Crystal & Space group & Case & Functional & Remark & Result \\
\hline
scheelite-type CaZnF$_{4}$ (001)/rhombohedral NaInSe$_{2}$ (10$\bar{1}$4) & - & - & ML-r²SCAN+rVV10 & this method failed a lab check & work of separation per unit area 0.59 J m-2 \\
a-Hf$_{0.47}$Si$_{0.42}$Sr$_{0.11}$O$_{x}$N$_{y}$ (N/(N+O) = 0.43) & - & - & ML-r²SCAN & a learned potential made the glass & low-frequency dielectric constant 14.2 \\
AgZn on BAs(001) & - & - & ML-r²SCAN with HSE06 band edges & this method failed a lab check & electron injection barrier 1.43 eV \\
BaLaAl$_{2}$BS$_{7}$ & P2$_{1}$/m, No. 11 & Ba/B site exchange, charge: 0 & ML-r²SCAN & - & formation energy of a pair of neighbouring anti-site defects 4.51 eV \\